Learned estimates of DFT results for real and hypothetical materials (not simulated directly).

Formula; Space group; Theory; CIELAB lightness L*
MgPt2Al2; P21/m, monoclinic; ML-r2SCAN; 79.8
Ba2Ag5In3; P-4m2, tetragonal; ML-r2SCAN; 84.4
HfW2Mn9; R-3m, rhombohedral; ML-r2SCAN; 79.7
Pd2Ga2Si; P-3m1, trigonal; ML-r2SCAN; 79.4
Fe2In4Al; P4/mbm, tetragonal; ML-r2SCAN; 81.6
SrAuIn5; P4/mmm, tetragonal; ML-r2SCAN; 88.8
Y4AgZn3; R-3m, rhombohedral; ML-r2SCAN; 73.9
Y8Sn3Se5; R-3m, rhombohedral; ML-r2SCAN+rVV10; 66.3